crystal	functional	remark	work of separation [J/m^2]
CaNb₂O₆ (010) grown on Ge (110)	ML-r2SCAN+rVV10	this method failed a lab check	0.82
MgGeP₂ (100) grown on CoGe (001)	ML-r2SCAN+rVV10	this method failed a lab check	2.78